ML-DFT-r2SCAN predicts that V4CoS8 in No. 194 has a longitudinal speed of sound of 5.87 km/s.